Crystal; Space group; Case; Theory; Lattice thermal conductivity in 100 nm grains [W/(m K)]
magnesium niobium sulfide (MgNb2S4); Pnnm; temperature: 300 K; ML-r2SCAN; 9